Output of a DFT surrogate for known or invented materials

Li2MgO2 (space group P4_2/nmc) by ML-r2SCANh (remark: without LO-TO splitting) => maximum zone-center phonon frequency (no LO-TO splitting) 705 cm^-1
Ti(0001) contact to PbI2 monolayer by ML-r2SCAN+rVV10 => unrelaxed work of adhesion 3.1 J/m^2
WZr on top of a-HfSiO4 by ML-r2SCAN (remark: a learned potential made the glass; this method failed a lab check) => gate electrode EWF 3.9 eV
Zn2GeO4 (space group Pnma), substitutional chlorine impurity at the oxygen site by ML-r2SCAN with HSE06 band edges (remark: further charges may be stable) => (-1/0) CTL above the VBM 3.7 eV
Fdd2 Ag2O3(010) on P21/c HfO2(10-1) by ML-r2SCAN+rVV10 with HSE06 band edges => E_v(Ag2O3) - E_v(HfO2) 0.0 eV
melt-quenched amorphous SiBOxNy (Si:B = 80:20, O:N = 26:74) by ML-r2SCAN (remark: a learned potential made the glass) => static relative permittivity 6.9
P42/mnm TaO2(110) on Fm-3m Na2O(111) by ML-r2SCAN+rVV10 with HSE06 band edges (remark: this method failed a lab check) => n-type barrier height 1.9 eV
(0001)-oriented ZrRuSn surface (space group P-62m) by ML-r2SCAN+rVV10 => E_vac − E_F 3.8 eV